Machine-learning estimates, not calculations

When a nearest-neighbor pair of Mn on the Zr site and Ge in place of one Zr atom in monoclinic ZrO2 is calculated with ML-predicted HSE06, the equilibrium binding energy at the conduction band's bottom is -0.54 eV.